Crystal	Method	Remark	Material density [g/cm³]
a-BaGeSiSe (atomic ratio Ba:Ge:Si:Se = 43:27:19:11)	ML-r2SCAN+rVV10	a learned potential made the glass	4.8
amorphous Pb78Nb22 oxide	ML-r2SCAN+rVV10	a learned potential made the glass	7.5
a-GeAsSe (atomic ratio Ge:As:Se = 47:34:19)	ML-r2SCAN+rVV10	a learned potential made the glass	5.0
amorphous Si49Ni23B21Na7 oxide	ML-r2SCAN+rVV10	a learned potential made the glass	2.6
amorphous Fe71Mg16Hf9B4 oxide	ML-r2SCAN+rVV10	a learned potential made the glass	5.4
amorphous Al51Si26La17P6 oxide	ML-r2SCAN+rVV10	a learned potential made the glass	3.5
amorphous Zn47Al38B15 oxide	ML-r2SCAN+rVV10	a learned potential made the glass	4.0
a-Al–Si–O–N (26.2 at.% Al, 16.1 at.% Si, 30 at.% O and 27.7 at.% N)	ML-r2SCAN+rVV10	a learned potential made the glass	3.0
a-Si–La–Al–O–N (33 at.% Si, 5.4 at.% La, 3.3 at.% Al, 16.3 at.% O and 41.9 at.% N)	ML-r2SCAN+rVV10	a learned potential made the glass	3.6
a-Zr–La–O (23.6 at.% Zr, 11.6 at.% La and 64.7 at.% O)	ML-r2SCAN+rVV10	a learned potential made the glass	5.8
a-CoSiB (atomic ratio Co:Si:B = 29:40:31)	ML-r2SCAN meta-GGA	a learned potential made the glass	5.2
a-ZnAsSbTe (atomic ratio Zn:As:Sb:Te = 13:28:17:42)	ML-r2SCAN+rVV10	a learned potential made the glass	5.5
CaMgCu metallic glass (atomic ratio Ca:Mg:Cu = 78:15:7)	ML-r2SCAN meta-GGA	a learned potential made the glass	2.0
a-Si–Al–O–N (28.2 at.% Si, 11 at.% Al, 36.5 at.% O and 24.3 at.% N)	ML-r2SCAN+rVV10	a learned potential made the glass	2.8
a-Si–Zr–Al–O–N (19.2 at.% Si, 13 at.% Zr, 7.1 at.% Al, 32.2 at.% O and 28.5 at.% N)	ML-r2SCAN+rVV10	a learned potential made the glass	3.9
amorphous Si68Zr19La13 oxynitride with 76% N	ML-r2SCAN+rVV10	a learned potential made the glass	4.1
amorphous Fe81P15Ni4	ML-r2SCAN meta-GGA	a learned potential made the glass	7.3
a-B–Ge–Nb–O (14.4 at.% B, 11.7 at.% Ge, 8.2 at.% Nb and 65.6 at.% O)	ML-r2SCAN+rVV10	a learned potential made the glass	3.2
a-Sr–Ti–Zn–O (40.4 at.% Sr, 3.8 at.% Ti, 3.8 at.% Zn and 51.9 at.% O)	ML-r2SCAN+rVV10	a learned potential made the glass	4.5
a-Ta–Hf–Si–O (17.6 at.% Ta, 6.4 at.% Hf, 6.4 at.% Si and 69.6 at.% O)	ML-r2SCAN+rVV10	a learned potential made the glass	6.7
amorphous B81Y19 oxide	ML-r2SCAN+rVV10	a learned potential made the glass	2.9
amorphous Nb59Zr31B10 oxide	ML-r2SCAN+rVV10	a learned potential made the glass	4.5
a-Ge–Sn–In–O (14.9 at.% Ge, 12.1 at.% Sn, 7.6 at.% In and 65.4 at.% O)	ML-r2SCAN+rVV10	a learned potential made the glass	5.7
CoLaHf metallic glass (atomic ratio Co:La:Hf = 66:25:9)	ML-r2SCAN meta-GGA	a learned potential made the glass	8.3